Q: What does ML-r2SCAN+rVV10 give for a tetragonal Si9Se10(112) slab in No. 123?
A: The surface energy is 0.25 J/m².

Task: estimate the ML-HSE result for Fe2S3Ge in Pm.
Answer: estimated band gap 0.80 eV

Q: What does ML-r²SCAN give for crystalline WC on amorphous HfSiO4 (remark: a learned potential made the glass; this method failed a lab check)?
A: The effective work function is 4.52 eV.

Task: estimate the ML-r²SCAN result for ScOs2 in P63/mmc.
Answer: plasma frequency 3.88 eV

Task: estimate the ML-r2SCAN+rVV10 with HSE06 band edges result for the NaInSe2(10-11)/Sr3V2O8(0001) interface.
Answer: valence offset (film less substrate) 0.92 eV

Q: What does ML-r²SCAN give for tetragonal ScNi9Sn2 in No. 123?
A: The plasma frequency is 2.34 eV.

Q: What does an ML model of a dielectric-dependent hybrid + SOC give for the interface of Ca0.5Pb0.5TiO3 with SrSnO3 on a (001) PbZrO3 substrate (remark: this method failed a lab check)?
A: The hole barrier from the first layer into the second is 1.73 eV.

Q: What does ML-r2SCAN on a learned potential's paths give for V_Ho migration in cubic holmium titanate in No. 227 (ion charge: 3, path: the easiest)?
A: The migration barrier is 2.26 eV.

Q: What does ML-r2SCAN+rVV10 give for triclinic NaF·2H2O in No. 2?
A: The mean electron mass is 0.57 electron masses.

Task: estimate the ML-r²SCAN result for tetragonal Ga3Ge3BN8 in No. 121.
Answer: electronic permittivity by r2SCAN 5.34

Q: What does ML-r2SCAN+rVV10 give for a film of In(001) on CuGaS2(110) (remark: this method failed a lab check)?
A: The work of separation is 0.64 J/m².

Task: estimate the ML-r²SCAN result for tetragonal WFe2Co in No. 123.
Answer: plasma frequency 4.55 eV

Q: What does ML-r²SCAN give for orthorhombic Zr2AlSnSb4Os14 in No. 65?
A: The energy of formation is -0.02 eV per atom.

Q: What does ML-r2SCAN, quasi-harmonic to first order give for tetragonal V2MoCu in No. 123?
A: The mean linear thermal expansion at 300 K by r2SCAN is 8.3 10⁻⁶/K.

Q: What does ML-r²SCAN give for trigonal Ca3Al22P24 in No. 164?
A: The bulk modulus is 80 GPa.

Q: What does ML-r2SCAN+D3 give for GeSiAsTeSe glass (atomic ratio Ge:Si:As:Te:Se = 3:17:35:26:19) (remark: a learned potential made the glass)?
A: The estimated gap without tail states is 1.40 eV.

Task: estimate the ML-r²SCAN result for tetragonal Re5Pt8 in No. 139.
Answer: bulk modulus 310 GPa

Q: What does ML-r2SCAN with HSE06 band edges give for the ZnS(001)/NbNi3 interface (remark: this method failed a lab check)?
A: The electron barrier is 1.20 eV.

Q: What does ML-r2SCAN+rVV10 with HSE06 band edges give for the KBr(100)/ZnSnSb2(100) interface?
A: The valence offset (film less substrate) is -2.41 eV.

Task: estimate the ML-r2SCAN+rVV10 with HSE06 band edges result for P21/m NbSe3(001) on Pm-3m BaSnO3(110), fit 2 (remark: this method failed a lab check).
Answer: electron barrier -0.31 eV

Task: estimate the ML-HSE06 + SOC result for the interface of InGaAs (81.25% In) with InAlP (81.25% In) on a (001) InP substrate (remark: this method failed a lab check).
Answer: electron barrier from the first layer into the second 0.69 eV

Task: estimate the ML-r²SCAN result for tetragonal BaNa36Sr2AgHg3 in No. 123.
Answer: estimated band gap 0.00 eV

Task: estimate the ML-r²SCAN result for tetragonal Ba5Sr2Ta3O15 in No. 79.
Answer: estimated band gap 0.00 eV

Task: estimate the ML-r2SCAN+rVV10 result for TaSiTeS glass (atomic ratio Ta:Si:Te:S = 19:25:37:19) (remark: a learned potential made the glass).
Answer: formation energy -0.31 eV/atom